Output of a DFT surrogate for known or invented materials (not first-principles results)

At the ML-r²SCAN level, amorphous Si57Ta24La19 oxide (remark: a learned potential made the glass) shows a predicted E_gap (incl. tail states) of 4.10 eV.
At the ML-r²SCAN level, hexagonal Zr₇In₃Te₁₂Ru₃Rh₅ in P6/mmm shows an intraband plasma frequency of 1.83 eV.
At the ML-r²SCAN level, LaMgRh2P2 in P-3m1 shows a modulus of rigidity (G) of 51 GPa.
At the ML-HSE level, the (100) face of monoclinic BaYLiO₃ (barium yttrium lithium oxide) in P2₁/m (from the bulk band edges) shows an IP of 4.43 eV.